Machine-learning estimates, not calculations

When the La-F pair (La_Hf–F_i) in ferroelectric orthorhombic hafnium dioxide is calculated with surrogate hybrid DFT (HSE06), the pair binding energy (Fermi level at the host's own trapped hole's level, isolated defects minus complex) is 1.05 eV.
We ran ML-estimated hybrid DFT (HSE06) on the Li-O pair (Li_Al–O_i) in corundum (aluminium oxide) and found that its pair binding energy (Li_Al^-2 + O_i^-2 ⇌ (Li_Al-O_i)^-4, isolated defects minus complex) is -0.89 eV.